Estimates, from a fitted model

Re0.05Mo0.95O2 | ML-estimated Vickers hardness | 1210 HV